Properties predicted by machine learning for materials that may not exist (not first-principles results)

With ML-r²SCAN with HSE06 band edges, we obtain for an O vacancy in orthorhombic La$_2$O$_7$Zr$_2$ [Cmc2$_1$] (remark: further charges may be stable) a transition level above valence band (+1/0) of 4.55 eV. With ML-r²SCAN with HSE06 band edges, we obtain for a Ti-for-Al substitution in orthorhombic AgAlO$_2$ [Pna2$_1$] (remark: further charges may be stable) a transition level above valence band (+1/0) of 2.37 eV. With ML-r²SCAN with HSE06 band edges, we obtain for a Ba self-interstitial in hexagonal Al$_8$BaO$_{16}$Sr$_3$ [P6$_3$22] (remark: further charges may be stable) a transition level above valence band (+1/0) of 5.38 eV. With ML-HSE06 hybrid DFT, we obtain for a vanadium-for-Ge substitution in orthorhombic GeSe$_2$ [Fdd2] (remark: further charges may be stable) a transition level above valence band (+1/0) of 0.21 eV. Calculations on B on Ga's site in Ca2MgGa2P4 [C2/m] with ML-HSE06 hybrid DFT (remark: further charges may be stable) yield a transition level above valence band (+1/0) of 0.01 eV. With ML-HSE06 hybrid DFT, we obtain for a C-for-O substitution in triclinic Al$_{11}$NO$_{15}$ [P1] (remark: further charges may be stable) a transition level above valence band (+1/0) of 2.22 eV. Calculations on an Al antisite on the Na site in orthorhombic AlAsK$_2$NaP [Ibam] with ML-HSE06 hybrid DFT (remark: further charges may be stable) yield a transition level above valence band (+1/0) of 1.58 eV. With ML-r²SCAN+rVV10 with HSE06 band edges, we obtain for Se vacancy in Rb2PbPaSe4 [P2/m] (remark: further charges may be stable) a transition level above valence band (+1/0) of 1.20 eV.